A fitted model's guesses for known or invented materials (not first-principles results):

Compound	Theory	Remark	ΔE_form [eV per atom]
HfSbTeSe glass (atomic ratio Hf:Sb:Te:Se = 16:26:27:31)	ML-r2SCAN+rVV10	a learned potential made the glass	-0.46
Hf24.5Mg13.2O62.3 glass	ML-r2SCAN+rVV10	a learned potential made the glass	-3.52
amorphous Zr47Ti27La26 oxide	ML-r2SCAN+rVV10	a learned potential made the glass	-3.64
Ti–Si–O–N glass (31.1 at.% Ti, 6.4 at.% Si, 37.5 at.% O and 25 at.% N)	ML-r2SCAN+rVV10	a learned potential made the glass	-2.48
FeSe glass (atomic ratio Fe:Se = 87:13)	ML-r²SCAN	a learned potential made the glass	0.02
amorphous Ni45Mg45Al10	ML-r²SCAN	a learned potential made the glass	-0.16
Bi23.2Ta8.1Al5.5O63.2 glass	ML-r2SCAN+rVV10	a learned potential made the glass	-2.09
CoWB glass (atomic ratio Co:W:B = 74:11:15)	ML-r²SCAN	a learned potential made the glass	0.12
Hf26Zn8.3Zr1.8O63.9 glass	ML-r2SCAN+rVV10	a learned potential made the glass	-3.37
BCNSe glass (atomic ratio B:C:N:Se = 25:32:7:36, 2.071 g/cm3)	ML-r2SCAN+rVV10	a learned potential made the glass	0.04
Ta17.1Al11Hf4.2O67.7 glass	ML-r2SCAN+rVV10	a learned potential made the glass	-3.16
amorphous Si62As21Te17	ML-r2SCAN+rVV10	a learned potential made the glass	0.10
CTeS glass (atomic ratio C:Te:S = 42:50:8)	ML-r2SCAN+rVV10	a learned potential made the glass	0.05
ZrGeSbTe glass (atomic ratio Zr:Ge:Sb:Te = 14:29:17:40)	ML-r2SCAN+rVV10	a learned potential made the glass	-0.15
Sr–La–O–N glass (43.8 at.% Sr, 7.1 at.% La, 38.3 at.% O and 10.8 at.% N)	ML-r2SCAN+rVV10	a learned potential made the glass	-2.40
amorphous In65Sn23Ga12 oxide	ML-r2SCAN+rVV10	a learned potential made the glass	-1.80
amorphous Hf79Ni21 oxynitride with 14% N	ML-r2SCAN+rVV10	a learned potential made the glass	-3.16
amorphous Mg21Ga5Te63S11	ML-r2SCAN+rVV10	a learned potential made the glass	-0.37
Mg28.3Al9.6La7.8O54.3 glass	ML-r2SCAN+rVV10	a learned potential made the glass	-3.12
amorphous Si58B24Nb18 oxide	ML-r2SCAN+rVV10	a learned potential made the glass	-2.84
ZrAsSbB glass (atomic ratio Zr:As:Sb:B = 20:24:48:8)	ML-r2SCAN+rVV10	a learned potential made the glass	-0.19
amorphous Fe67La11Y12Si10	ML-r²SCAN	a learned potential made the glass	0.01
amorphous Sc43Al35Si14N8 oxide	ML-r2SCAN+rVV10	a learned potential made the glass	-3.34
Si–Y–Al–O–N glass (18 at.% Si, 14.4 at.% Y, 12.6 at.% Al, 11.5 at.% O and 43.4 at.% N)	ML-r2SCAN+rVV10	a learned potential made the glass	-1.82